Neural-network predictions for materials that may not exist (not first-principles results).

1. rhombohedral Ge3Sb2Se3 (space group R-3): ML-r2SCAN transverse sound velocity 1.75 km s⁻¹
2. rhombohedral PuHfBi2H3 (space group R3m): ML-r2SCAN transverse sound velocity 1.69 km s⁻¹
3. K3SrAl2Si3As5 (space group C2): ML-r2SCAN transverse sound velocity 2.44 km s⁻¹
4. SmRh2Sn2 (space group P4/nmm): ML-r2SCAN transverse sound velocity 1.80 km s⁻¹
5. KSb (space group Pm-3m): ML-r2SCAN transverse sound velocity 1.75 km s⁻¹
6. triclinic Sn9As8Pb3S14 (space group P1): ML-r2SCAN+rVV10 transverse sound velocity 1.75 km s⁻¹
7. LaMgPdSn2 (space group I-4m2): ML-r2SCAN transverse sound velocity 2.32 km s⁻¹
8. hexagonal La3FrSiS7 (space group P63): ML-r2SCAN transverse sound velocity 2.44 km s⁻¹
9. orthorhombic InCoBi (space group Pnma): ML-r2SCAN transverse sound velocity 1.74 km s⁻¹
10. cubic MoVIn (space group F-43m): ML-r2SCAN transverse sound velocity 2.54 km s⁻¹
11. tetragonal SnLaCo4P4 (space group P4/mmm): ML-r2SCAN transverse sound velocity 2.94 km s⁻¹
12. orthorhombic Sr3Nb4Cu10Ge4Au4 (space group Fmm2): ML-r2SCAN transverse sound velocity 2.26 km s⁻¹
13. triclinic Li3CuNb4O12 (space group P1): ML-r2SCAN transverse sound velocity 3.56 km s⁻¹
14. trigonal SrCa(SO4)2 (space group P-3m1): ML-r2SCAN transverse sound velocity 2.98 km s⁻¹
15. orthorhombic Ba2CaThCd3Se10 (space group Imm2): ML-r2SCAN+rVV10 transverse sound velocity 1.89 km s⁻¹
16. tetragonal Ir2ZnPt2 (space group I4/mmm): ML-r2SCAN transverse sound velocity 2.39 km s⁻¹
17. rhombohedral HfTi2Rh9 (space group R-3m): ML-r2SCAN transverse sound velocity 3.24 km s⁻¹
18. tetragonal LaSc5In4 (space group P4/mmm): ML-r2SCAN transverse sound velocity 2.28 km s⁻¹
19. tetragonal Zn2Ga3Bi15Pd60 (space group P4mm): ML-r2SCAN transverse sound velocity 1.80 km s⁻¹
20. tetragonal HfIr5Zn4 (space group P4/mmm): ML-r2SCAN transverse sound velocity 2.37 km s⁻¹
21. cubic Ag2YIn (space group Fm-3m): ML-r2SCAN transverse sound velocity 1.80 km s⁻¹
22. Cu2SiO3 (space group Cmc21): ML-r2SCAN transverse sound velocity 2.07 km s⁻¹
23. Mg6OsIn2 (space group P-62m): ML-r2SCAN transverse sound velocity 2.46 km s⁻¹
24. C10H5BrI2Mg2 (space group P-1): ML-r2SCAN+rVV10 transverse sound velocity 1.59 km s⁻¹